# Predictions of a model fitted to DFT (not calculations)

[ML-r²SCAN+rVV10] P63mc MoN(10-10) on P63mc ZnO(11-20) (remark: this method failed a lab check): W_sep = 2.17 J/m²
[ML-DFT-r2SCAN] NbVAl2 (space group #139), paired Al-on-V and V-on-Al antisites, charge: 0: formation energy of a pair of neighbouring anti-site defects = 0.73 eV
[ML-r²SCAN+rVV10] K3AsSe3 (space group P213), (211) surface, from the bulk band edges: ionisation energy = 4.43 eV
[ML-DFT-r2SCAN] SiGe(001) covered by TaAl3: interfacial energy γ = 1.22 J/m²
[ML-DFT-r2SCAN] Rb2ZrAs2 (space group #115): r2SCAN-BTE orientationally averaged lattice thermal conductivity at room temperature in the isotopically pure limit = 1.18 W m-1 K-1
[an ML model of a learned potential] amorphous gallium lanthanum oxynitride (La/(Ga+La) = 0.41, N/(N+O) = 0.22): ρ_mass = 5.26 g cm⁻³
[ML-r²SCAN+rVV10] amorphous Zn0.41Al0.26Ta0.18Hf0.15Ox (remark: a learned potential made the glass): Young's modulus (Y) = 114 GPa
[ML-DFT-r2SCAN] Y6In3Pd2Au5 (space group #123): heat of formation = -0.88 eV/atom